Task: estimate the ML-r2SCAN result for Ca₃NaF₇ (calcium sodium fluoride) in P6₃mc.
Answer: average electron effective mass 0.6 m_e

Q: What does ML-r2SCAN+rVV10 with HSE06 band edges give for the ZnTe(110)/Sb₂Te₂Se(0001) heterojunction?
A: The valence band offset E_v(ZnTe) − E_v(Sb₂Te₂Se) is -0.6 eV.

Q: What does ML-r2SCAN give for Bi₃AsSe₃ in R3m?
A: The elastic shear modulus is 17 GPa.

Task: estimate the ML-r2SCAN result for MoB on top of ZnO(0001).
Answer: specific interfacial energy 1.4 J/m2

Q: What does ML-r2SCAN+rVV10 give for a film of Au(001) on C40-type VSi₂(11−21) (remark: this method failed a lab check)?
A: The interfacial work of separation is 2.6 J/m2.

Q: What does ML-r2SCAN+rVV10 give for the Y₂Ti₂O₇(110)/SnF₄(001) interface (remark: this method failed a lab check)?
A: The interfacial work of separation is 0.5 J/m2.

Task: estimate the ML-HSE06 result for FeBiO2F2 in C2/c.
Answer: ε_inf 4.4

Q: What does ML-r2SCAN+rVV10 give for Td-MoTe₂/ML InSe?
A: The W_ad (unrelaxed) is 0.2 J/m2.